Machine-learning estimates, not calculations

* bixbyite In2O3 in Ia-3, complex of substitutional W on the In site and a single Na interstitial at nearest-neighbour separation: ML-HSE06 complex binding energy with E_F at mid-gap -1.02 eV
* tetragonal SrTiO3, O vacancy directly beside the Te_O substitutional defect: ML-predicted HSE06 fixed-charge binding energy for Te_O(0) + v_O(+2) → Te_O–v_O(+2) 0.47 eV
* litharge-type SnO, Ag-on-Sn substitution immediately neighbouring a single I atom replacing O: ML-HSE06 neutral binding energy 1.07 eV
* monoclinic HfO2, first-neighbour pair formed by one Lu atom in place of a host Hf atom and Be on the Hf sublattice: ML-HSE06 complex binding energy for total charge 0 1.1 eV